stack of two TlSiTe$_3$ monolayers | ML-r2SCAN+rVV10 (remark: this method failed a lab check) | work of separation 0.31 J/m²
stack of two Nb$_2$CuTe$_4$ monolayers | ML-r2SCAN+rVV10 (remark: this method failed a lab check) | work of separation 0.41 J/m²